Machine-learning estimates, not calculations

| compound | space group | case | functional | result |
|---|---|---|---|---|
| In2O3 | - | Ti atom at an interstitial site carrying total charge +3, bixbyite | estimated r2SCAN | migration enthalpy 1.48 eV |
| HfO2 | P21/c | Cd_int in charge state 0, monoclinic | estimated HSE06 | hopping barrier for long-range diffusion 2.17 eV |